formula, space group, case, theory, remark, result
BaCuF8Mg2, P-1, -, ML-HSE, -, predicted bandgap energy 5.22 eV
Pnma Cr3C2(001) on Pnma Sb2Se3(100), -, -, ML-r2SCAN+rVV10, this method failed a lab check, work of separation per unit area 2.29 J/m2
In0.125Al0.1875Ga0.6875As/Si interface grown on Ge(110), -, -, ML-HSE06 + spin-orbit coupling, this method failed a lab check, valence band lineup (In0.125Al0.1875Ga0.6875As measured from Si) 0.04 eV
P-3m1 ZrSe2(0001) on P-1 Ca2V2O7(101), -, -, ML-r2SCAN+rVV10 with HSE06 band edges, -, valence band lineup (ZrSe2 measured from Ca2V2O7) 1.54 eV
Ga0.0625In0.9375As/InP interface grown on GaAs(001), -, -, ML-HSE06 + spin-orbit coupling, this method failed a lab check, valence band lineup (In0.9375Ga0.0625As measured from InP) 0.62 eV
AlSb0.375As0.625/Al0.3125Ga0.6875As0.375Sb0.625 interface grown on AlAs0.4375Sb0.5625(110), -, -, ML-HSE06 + spin-orbit coupling, this method failed a lab check, valence band lineup (AlAs0.625Sb0.375 measured from Al0.3125Ga0.6875As0.375Sb0.625) -0.44 eV
La3Sc, Pm-3m, (100)-oriented surface, ML-r²SCAN, -, surface energy σ 0.79 J/m2
"film of Rh2Sn on Si(110), with Ba segregation", -, -, ML-r2SCAN with HSE06 band edges, this method failed a lab check, Schottky barrier Φn 0.59 eV
O7Ra2V2, P-1, (100)-oriented surface, ML-r2SCAN+rVV10, -, ionization potential 6.33 eV
Fm-3m Au(111) on top of P42/mnm CoF2(101), -, -, ML-r2SCAN+rVV10, this method failed a lab check, work of separation per unit area 0.68 J/m2
C, P63/mmc, dilute As impurity, ML-r2SCAN+rVV10, -, impurity solution energy relative to its pure element 6.08 eV
BaO6Sb2, P-31m, cobalt incorporated on the antimony sublattice, ML-r2SCAN with HSE06 band edges, further charges may be stable, transition level ε(0/1−) measured from the VBM 2.45 eV
Ca3PbSe4, Pmmm, (103)-oriented surface, ML-r2SCAN+rVV10, -, ionization potential 4.61 eV
Fm-3m RbF(100) on top of P63/mmc Ti3Al(0001), -, -, ML-r2SCAN+rVV10, this method failed a lab check, work of separation per unit area 1.01 J/m2
β-Ga0.75Al1.25O3/β-Al1.25In0.25Ga0.5O3 interface grown on β-Al0.5Ga1.5O3(010), -, -, an ML model of a dielectric-dependent hybrid + spin-orbit coupling, this method failed a lab check, valence band lineup (β-Al1.25Ga0.75O3 measured from β-Al1.25In0.25Ga0.5O3) 0.08 eV
Re(0001)/PbF2(111) stack, -, -, ML-r2SCAN+rVV10 with HSE06 band edges, -, Schottky barrier Φn 2.32 eV
O5Sb2V, C2/c, -, ML-r2SCAN+U and HSE06, -, electronic contribution to the dielectric constant 4.18
O6ScTaZr, P42nm, "Sc/Zr site exchange, charge: 0", ML-r²SCAN, -, swap energy ΔE_swap for two nearby atoms 0.08 eV
YbCuSi, P63/mmc, (10-10) surface, ML-RPBE, -, DFT-RPBE adsorption energy E_ads of C 2.54 eV
Na2Sr3Ca5B6N12, R-3m, (01-12) surface, ML-r²SCAN, -, ionization potential 3.02 eV
In0.5Ga0.5As/In0.3125Al0.375Ga0.3125As0.6875Sb0.3125 on In0.8125Ga0.1875As(001), -, -, ML-HSE06 + spin-orbit coupling, this method failed a lab check, conduction band lineup (In0.3125Al0.375Ga0.3125As0.6875Sb0.3125 measured from In0.5Ga0.5As) 0.53 eV
ZnCd2Fe2SiO8, P21/c, -, ML-r2SCAN+rVV10, -, effective mass (holes) 5.8 m₀
Ag3Br2Cl6Sb, C2/m, -, ML-r2SCAN and r2SCAN+rVV10, -, εs 8.6
TiNbB6Mo, P4/mmm, -, ML-r²SCAN, -, predicted bandgap energy 0.00 eV
HfZrMoCu, P-4, (100) surface, ML-r²SCAN, -, vacuum work function 3.76 eV
As4Hg3O8, P21/c, -, ML-r2SCAN+rVV10, -, effective mass (holes) 1.57 m₀
Mg2Hg6S7O, P-43m, (100) surface, ML-r²SCAN, -, surface energy σ 0.27 J/m2
Fm-3m NaCl(100) on top of C2/c Y2SiO5(11-1), -, -, ML-r2SCAN+rVV10, this method failed a lab check, work of separation per unit area 0.64 J/m2
Br2F8Sr, I-4, -, ML-r²SCAN, -, ion-clamped dielectric constant (r²SCAN) 2.50
Bi2Mg2Y, P-3m1, -, ML-GW (G₀W₀@r2SCAN), -, predicted bandgap energy 0.35 eV
Bi2CaO6Pb, Pmc21, -, ML-r2SCANh, -, electronic contribution to the dielectric constant 5.32
Si20.3Ta9.5Mg2.9O67.3 glass, -, -, ML-r2SCAN with HSE06's shift, a learned potential made the glass; this method failed a lab check, predicted Tauc gap 5.18 eV